These calculated values have been blurred a little, so none is exact.

Turning to the Si/amorphous Ti0.50Si0.50 interface (sample 10) with Sn in place of Si at site 2 of layer 1 (neighboring atoms: 2 Ti and 2 Si), the approximate HSE06+SOC segregation energy relative to the bulk amounts to about -1.0 eV.
Our approximate r2SCAN+rVV10 estimate of the work of separation W_sep for orthorhombic Co2Si(100) covered by cubic LuMg(110) is about 3.9 J/m².
As for V_{O}-mediated Cl_{O} diffusion in rhombohedral AlLaO3 (R-3c, no. 167, 1+ charge state) (remark: The final single points moved r2SCAN's barrier by +0.20 eV, so it depends on the k-points, or on which electronic state a run finds), the energy of the highest-lying transition state in which the impurity atom moves with approximate HSE comes out at 3.53 eV.
Modelling ML BiOBr/TiTe2 (remark: this method failed a lab check: a barrier's change between two contacts, against spectra) with approximate r2SCAN+rVV10 with HSE06 band edges, one finds that the Schottky barrier Φ_n is about 0.46 eV.
